# ML estimates for materials that may not exist (not calculations)

With ML-r²SCAN+rVV10, we obtain for glassy C0.67Si0.15H0.11O0.07 (mass density 2.420 g cm⁻³) (remark: a learned potential made the glass) a formation energy of 0.09 eV per atom.
Calculations on glassy Se0.56Ge0.2Te0.2Sb0.04 with ML-r²SCAN+rVV10 (remark: a learned potential made the glass) yield a formation energy of -0.11 eV per atom.
Calculations on glassy Hf0.78H0.22 (mass density 1.620 g cm⁻³) with ML-r²SCAN+rVV10 (remark: a learned potential made the glass) yield a formation energy of -0.14 eV per atom.
With ML-r²SCAN+rVV10, we obtain for glassy Te0.44Se0.29As0.27 (remark: a learned potential made the glass) a formation energy of 0.06 eV per atom.
Calculations on melt-quenched amorphous Co0.65B0.29W0.06 with ML-r2SCAN (remark: a learned potential made the glass) yield a formation energy of 0.01 eV per atom.
With ML-r2SCAN, we obtain for melt-quenched amorphous Co0.61Ga0.24B0.15 (remark: a learned potential made the glass) a formation energy of -0.02 eV per atom.
Calculations on glassy Fe0.58B0.29Ge0.13 with ML-r2SCAN (remark: a learned potential made the glass) yield a formation energy of 0.03 eV per atom.
With ML-r²SCAN+rVV10, we obtain for glassy Ti0.46Ta0.25Y0.24Zn0.05O1.96 (remark: a learned potential made the glass) a formation energy of -3.33 eV per atom.
Calculations on glassy InSnGaOx (In:Sn:Ga = 49:38:13) with ML-r²SCAN+rVV10 (remark: a learned potential made the glass) yield a formation energy of -1.80 eV per atom.
Calculations on glassy Fe0.32Si0.31Ti0.27B0.1 with ML-r2SCAN (remark: a learned potential made the glass) yield a formation energy of -0.29 eV per atom.
Calculations on amorphous Y39B33Si28 oxide with ML-r²SCAN+rVV10 (remark: a learned potential made the glass) yield a formation energy of -3.22 eV per atom.
Calculations on glassy Sn0.61Hf0.39Ox with ML-r²SCAN+rVV10 (remark: a learned potential made the glass) yield a formation energy of -2.49 eV per atom.
With ML-r²SCAN+rVV10, we obtain for glassy Nb0.81Ti0.12Ta0.07O2.44 (remark: a learned potential made the glass) a formation energy of -2.91 eV per atom.
Calculations on amorphous Ag–Te–Se (12 at.% Ag, 17 at.% Te and 71 at.% Se) with ML-r²SCAN+rVV10 (remark: a learned potential made the glass) yield a formation energy of 0.08 eV per atom.
With ML-r²SCAN+rVV10, we obtain for glassy Al0.52La0.25Hf0.23O1.61 (remark: a learned potential made the glass) a formation energy of -3.51 eV per atom.
With ML-r2SCAN, we obtain for melt-quenched amorphous Cu0.51Ta0.25Ir0.18B0.06 (remark: a learned potential made the glass) a formation energy of -0.03 eV per atom.